Calculated results with some random noise added

compound	system	method	remark	result
α-GaN	vacancy–Cd defect pair (V_Ga–Cd_Ga)	approximate hybrid DFT (HSE06)	Cd_Ga–v_Ga(+1) can rearrange into a lower defect; the host may rearrange around Cd_Ga–v_Ga(+1); Cd_Ga–v_Ga can rearrange into a lower defect	association energy for Cd_Ga (q = 0) + V_Ga (q = +1) -> (Cd_Ga–V_Ga) (q = +1) (isolated defects minus complex) 2.06 eV
monoclinic HfO₂	W–Sc defect pair (W_Hf–Sc_Hf)	approximate hybrid DFT (HSE06)	-	association energy for Sc_Hf (q = -1) + W_Hf (q = +1) -> (Sc_Hf–W_Hf) (q = 0) (isolated defects minus complex) 0.03 eV
monoclinic ZrO₂	H–vacancy defect pair (Hᵢ–V_Zr)	approximate hybrid DFT (HSE06)	v_Zr can rearrange into a lower defect	association energy for V_Zr (q = -4) + Hᵢ (q = +1) -> (V_Zr–Hᵢ) (q = -3) (isolated defects minus complex) 2.37 eV